Estimates, from a fitted model

# ML-estimated Young's modulus E [GPa]; ML-estimated Debye temperature [K]; ML-estimated coefficient of linear thermal expansion [ppm/K]
Ni₀.₀₀₂₅As₀.₉₉₇₅ = 80 279 21.7
Ti₂P₃C₄N = 90 411 11.0
SrDy₂CaO₅ = 170 413 11.1
ZnTiCo₂Sb₂ = 150 331 11.8
Mn₀.₅₈Fe₀.₄₂ = 190 430 14.7
Nd₂Hf₂S₇ (Fd3̄m, cubic) = 100 292 10.8
ZrSe₁.₀₂S₀.₉₈ = 60 241 13.3
Pt0.9Rh0.1 = 180 243 9.1
Co₀.₆Ta₀.₄C₀.₉₄ = 340 493 7.0
FeIn = 110 284 16.2
ZrB0.47C0.47 = 300 587 6.1
Ti₀.₉Zr₀.₁C = 440 885 8.1
V₂P₀.₃₅As₀.₆₅C = 320 618 8.9
Ca₀.₂₅Mn₀.₇₅B₂ = 350 839 9.7
AgGa₀.₂₅Al₀.₇₅O₂ = 170 443 7.5
Er0.667Yb0.667La0.667Ge1.8Si0.2O7 = 160 424 4.9